# Neural-network predictions for materials that may not exist (not calculations)

crystal	method	remark	total dielectric constant (electronic + ionic)
melt-quenched amorphous Al0.54Ca0.22Ge0.12Si0.12O1.51	ML-DFT (r2SCAN)	a learned potential made the glass	9
melt-quenched amorphous Zr0.63Y0.33Si0.04O1.83	ML-DFT (r2SCAN)	a learned potential made the glass	21
melt-quenched amorphous Te0.58Si0.25As0.17	ML-DFT (r2SCAN)	a learned potential made the glass	13
melt-quenched amorphous In0.91Hf0.09Ox	ML-DFT (r2SCAN)	a learned potential made the glass	17
melt-quenched amorphous Si0.59Al0.23B0.18O1.79	ML-DFT (r2SCAN)	a learned potential made the glass	4.3
melt-quenched amorphous Hf0.5La0.38Si0.12O1.81	ML-DFT (r2SCAN)	a learned potential made the glass	19
melt-quenched amorphous Ta0.42Ti0.28Bi0.21La0.09O2.06	ML-DFT (r2SCAN)	a learned potential made the glass	25
amorphous Zn40As25In21Nb14 oxide	ML-DFT (r2SCAN)	a learned potential made the glass	14
amorphous La57Si43 oxide	ML-DFT (r2SCAN)	a learned potential made the glass	16
melt-quenched amorphous Sn0.49Ge0.32In0.19O1.9	ML-DFT (r2SCAN)	a learned potential made the glass	13
melt-quenched amorphous Ta0.51Bi0.36Nb0.13O2.14	ML-DFT (r2SCAN)	a learned potential made the glass	24
melt-quenched amorphous Ta0.38Si0.28Ti0.24Te0.1O2.19	ML-DFT (r2SCAN)	a learned potential made the glass	14
melt-quenched amorphous Sr0.59Lu0.41O1.2	ML-DFT (r2SCAN)	a learned potential made the glass	14
melt-quenched amorphous Te0.77Mg0.14Sb0.09	ML-DFT (r2SCAN)	a learned potential made the glass	32
melt-quenched amorphous B0.74Al0.12Ge0.1Sc0.04O1.55	ML-DFT (r2SCAN)	a learned potential made the glass	4.4
melt-quenched amorphous SiCNH (atomic ratio Si:C:N:H = 27:39:6:28, 2.369 g/cc)	ML-DFT (r2SCAN)	a learned potential made the glass	8
melt-quenched amorphous Pb0.81Zr0.1B0.09Ox	ML-DFT (r2SCAN)	a learned potential made the glass	19
amorphous In5S75Te20	ML-DFT (r2SCAN)	a learned potential made the glass	12
melt-quenched amorphous Hf0.73Ta0.12Ge0.08Si0.07O2.06	ML-DFT (r2SCAN)	a learned potential made the glass	17
amorphous Sn34In33Mg33 oxide	ML-DFT (r2SCAN)	a learned potential made the glass	14
melt-quenched amorphous In0.79Sn0.13Zr0.08Ox	ML-DFT (r2SCAN)	a learned potential made the glass	17
melt-quenched amorphous H0.67Nb0.33 (2.048 g/cc)	ML-DFT (r2SCAN)	a learned potential made the glass	15
melt-quenched amorphous ZrO2-Ta2O5-HfO2-TiO2 (19.8 mol% Ta2O5, 14.4 mol% HfO2 and 14.4 mol% TiO2, balance ZrO2)	ML-DFT (r2SCAN)	a learned potential made the glass	22
melt-quenched amorphous Ge0.63Y0.37O1.81	ML-DFT (r2SCAN)	a learned potential made the glass	12
melt-quenched amorphous Te0.67Si0.21Sb0.12	ML-DFT (r2SCAN)	a learned potential made the glass	17
amorphous Sn52Si39In9 oxide	ML-DFT (r2SCAN)	a learned potential made the glass	10
melt-quenched amorphous Si0.84Ti0.16OxNy (N/(N+O) = 0.05)	ML-DFT (r2SCAN)	a learned potential made the glass	5.0
melt-quenched amorphous Te0.49Se0.26Ge0.25	ML-DFT (r2SCAN)	a learned potential made the glass	18
amorphous Si75B25 oxynitride with 83% N	ML-DFT (r2SCAN)	a learned potential made the glass	7.3
amorphous Mo66La34 oxide	ML-DFT (r2SCAN)	a learned potential made the glass	15
melt-quenched amorphous Al0.41Si0.39Na0.2O1.5	ML-DFT (r2SCAN)	a learned potential made the glass	6.0
melt-quenched amorphous Al0.64Ta0.36O1.86	ML-DFT (r2SCAN)	a learned potential made the glass	12